Estimates, from a fitted model

Columns: ML-estimated Debye temperature [K]; ML-estimated thermal conductivity [W m⁻¹ K⁻¹]; ML-estimated heat of formation [eV/at.]; ML-estimated average atomic volume [Å³ per atom]
Sr$_3$Yb$_3$TaZn$_{12}$O$_{23}$ = 390, 3.49, -2.51, 12.8
ZrSiPd$_2$ = 245, 9.1, -0.90, 15.7
LaCu$_{0.388}$Ag$_{0.582}$Sb$_2$ = 245, 19.1, -0.80, 26
CeTl2 = 151, 6.7, -0.43, 28
MgSc$_2$Si$_2$ = 553, 18.1, -0.75, 18.7
Ga$_3$SiIr = 296, 7.1, -0.40, 16.3
Ba$_3$Y$_2$Sn$_2$ = 174, 0.84, -0.64, 37
orthorhombic TbS$_2$ [No. 74] = 312, 2.38, -1.96, 20
Ir$_{0.546}$In$_{0.364}$Se$_2$ = 212, 4.30, -0.44, 22
AlFe$_2$C = 553, 17.9, -0.17, 10.5
NbPd2Si = 230, 9.7, -0.60, 14.8
TaSi$_2$Rh$_2$ = 349, 18.1, -0.74, 14.1
Te2BS = 180, 4.01, -0.16, 24
hexagonal Lu$_6$TaSb$_2$ [No. 189] = 203, 5.8, -0.61, 26
Fe$_{0.8}$Ga$_{0.2}$ = 394, 27.5, -0.09, 12.3
Nb4.0545Ta0.7155Te4 = 232, 2.71, -0.46, 23
GdMnLi = 222, 2.91, -0.03, 22
Ho$_2$Zr$_2$O$_7$ = 516, 1.92, -3.84, 13.1
Na$_5$Te = 180, 47.8, -0.46, 35
SnTe$_2$ = 153, 1.66, -0.21, 31
GaPb = 142, 17.3, 0.01, 26
Al$_{0.848}$Ge$_{0.164}$Ni$_{0.9386}$Rh$_{0.0494}$ = 449, 27.9, -0.58, 12.3
Ba$_{0.92}$Ni$_4$Sb$_{5.3}$Sn$_{6.7}$ = 264, 17.3, -0.32, 23
Mo$_{3.14}$Re$_{1.86}$Si$_3$ = 387, 13.6, -0.37, 14.0